Surrogate-model predictions

surrogate r2SCAN+rVV10 predicts that P4/mbm Mo3B2(100) on Fm-3m SrF2(110) (remark: this method failed a lab check: work of separation) has a work of separation of 1.4 J/m².
surrogate r2SCAN+rVV10 predicts that NbC(100) [Fm-3m]/MgAg(100) [Pm-3m] has a work of separation of 2.6 J/m².